Estimates from a network trained on simulations (not first-principles results):

[ML-r2SCAN+SOC] Ag3B44P7S12 (No. 31): spin-orbit-induced spin splitting in the valence band = 0.0 meV
[ML-r2SCAN+SOC] CaBi2Te4 (No. 166): spin-orbit-induced spin splitting in the valence band = 0.0 meV
[ML-r2SCAN+SOC] O12H14BiBr5N2 (No. 14): spin-orbit-induced spin splitting in the valence band = 0.0 meV
[ML-r2SCAN+SOC] CaAl2GeO6 (No. 5): spin-orbit-induced spin splitting in the valence band = 0.4 meV
[ML-r2SCAN+SOC] Rb2SnSeS2 (No. 12): spin-orbit-induced spin splitting in the valence band = 0.0 meV
[ML-r2SCAN+SOC] Cs2Cr2O8 (No. 14): spin-orbit-induced spin splitting in the valence band = 0.0 meV
[ML-r2SCAN+SOC] Ca2ScSbN4 (No. 13): spin-orbit-induced spin splitting in the valence band = 0.0 meV
[ML-r2SCAN+SOC] RbCs3Cd2Sn2 (No. 6): spin-orbit-induced spin splitting in the valence band = 2.1 meV
[ML-r2SCAN+SOC] C5H8BrFO3 (No. 19): spin-orbit-induced spin splitting in the valence band = 3.2 meV
[ML-r2SCAN+SOC] C10H10Cl4O2 (C2/c): spin-orbit-induced spin splitting in the valence band = 0.0 meV
[ML-r2SCAN+SOC] Li3BiSe3 (No. 2): spin-orbit-induced spin splitting in the valence band = 0.0 meV
[ML-r2SCAN+SOC] O12H12N2 (No. 2): spin-orbit-induced spin splitting in the valence band = 0.0 meV
[ML-r2SCAN+SOC] Y14Ag18MoSe7S7O18 (No. 2): spin-orbit-induced spin splitting in the valence band = 0.0 meV
[ML-r2SCAN+SOC] MnIBrCl (No. 1): spin-orbit-induced spin splitting in the valence band = 12.1 meV
[ML-r2SCAN+SOC] AcAgGe2S6 (No. 15): spin-orbit-induced spin splitting in the valence band = 0.0 meV
[ML-r2SCAN+SOC] CaAl2As2 (No. 194): spin-orbit-induced spin splitting in the valence band = 0.0 meV
[ML-r2SCAN+SOC] PaAuS4 (No. 31): spin-orbit-induced spin splitting in the valence band = 6.1 meV
[ML-r2SCAN+SOC] Sr3N2 (No. 167): spin-orbit-induced spin splitting in the valence band = 0.0 meV
[ML-r2SCAN+SOC] C5H5F5O2Mo (No. 2): spin-orbit-induced spin splitting in the valence band = 0.0 meV
[ML-r2SCAN+SOC] Sn4S3Cl4 (No. 2): spin-orbit-induced spin splitting in the valence band = 0.0 meV
[ML-r2SCAN+SOC] Sr4Ga8Si8As7P (No. 2): spin-orbit-induced spin splitting in the valence band = 0.0 meV
[ML-r2SCAN+SOC] Ba2BiVO6 (P3): spin-orbit-induced spin splitting in the valence band = 1.6 meV
[ML-r2SCAN+SOC] N22H18O8 (No. 2): spin-orbit-induced spin splitting in the valence band = 0.0 meV
[ML-r2SCAN+SOC] Sr5Li2O8 (No. 58): spin-orbit-induced spin splitting in the valence band = 0.0 meV
[ML-r2SCAN+SOC] KBTiO4 (No. 44): spin-orbit-induced spin splitting in the valence band = 0.0 meV
[ML-r2SCAN+SOC] Tl6PbCl8 (No. 148): spin-orbit-induced spin splitting in the valence band = 0.0 meV
[ML-r2SCAN+SOC] Fr2Na3IO6 (No. 12): spin-orbit-induced spin splitting in the valence band = 0.0 meV
[ML-r2SCAN+SOC] Cs2Cd2O3 (No. 12): spin-orbit-induced spin splitting in the valence band = 0.0 meV
[ML-r2SCAN+SOC] C2H10MnHf2O10S2 (No. 15): spin-orbit-induced spin splitting in the valence band = 0.0 meV
[ML-r2SCAN+SOC] Li6HfTi2Ge3Se12 (No. 4): spin-orbit-induced spin splitting in the valence band = 16.3 meV
[ML-r2SCAN+SOC] As(HF2)F4 (No. 12): spin-orbit-induced spin splitting in the valence band = 0.0 meV
[ML-r2SCAN+SOC] BaNa2Ca8F20 (No. 65): spin-orbit-induced spin splitting in the valence band = 0.0 meV